Estimates, from a fitted model

ML-estimated band gap [electron-volts]
S2InI7 = 1.9
Cu₂O₅W = 2.3
Cl₆Cs₂KSc = 5.6
Ni₀.₅As₂Ir₀.₅ [P2₁/c] = 0.61
Br₉CeI₆Rb₄Sn₂ = 1.7
Sr0.8Cd0.2Se = 2.8
AgAsBa₃S₆ = 2.2
Cs₃InSb₂ = 1.0